Machine-learning estimates, not calculations

D019 Ti3Al(10-10) deposited on hexagonal HfB2(10-11) by ML-r2SCAN+rVV10 -> work of separation 4.22 J/m²
full-Heusler Co2FeAl(100) deposited on cubic SrO(100) by ML-r2SCAN+rVV10 (remark: this method failed a lab check: work of separation) -> work of separation 0.71 J/m²
cubic CaTe(100) deposited on B3 AlSb(100) by ML-r2SCAN+rVV10 -> work of separation 0.76 J/m²
hexagonal Co(0001) deposited on tetragonal CuAlS2(101) by ML-r2SCAN+rVV10 (remark: this method failed a lab check: work of separation) -> work of separation 1.58 J/m²
face-centered cubic Au(111) deposited on monoclinic TiS3(001) by ML-r2SCAN+rVV10 (remark: this method failed a lab check: work of separation) -> work of separation 0.61 J/m²
tetragonal YSi2(001) deposited on hexagonal AuSn(10-10) by ML-r2SCAN+rVV10 -> work of separation 1.41 J/m²
monoclinic Nb2Se(001) deposited on MgCu2-type YNi2(110) by ML-r2SCAN+rVV10 -> work of separation 2.48 J/m²
cuprite Cu2O(110) deposited on cubic CdSe(110) by ML-r2SCAN+rVV10 -> work of separation 1.17 J/m²
CsCl-type VTc(110) deposited on hexagonal MgB2(10-11) by ML-r2SCAN+rVV10 -> work of separation 4.29 J/m²
tetragonal Ti5Te4(100) deposited on rhombohedral RbHoO2(10-14) by ML-r2SCAN+rVV10 (remark: this method failed a lab check: work of separation) -> work of separation 0.33 J/m²
α-V3S(101) deposited on α-B6O(10-11) by ML-r2SCAN+rVV10 (remark: this method failed a lab check: work of separation) -> work of separation 3.27 J/m²
tetragonal SnF4(001) deposited on tetragonal ZnGa2Te4(100) by ML-r2SCAN+rVV10 -> work of separation 0.21 J/m²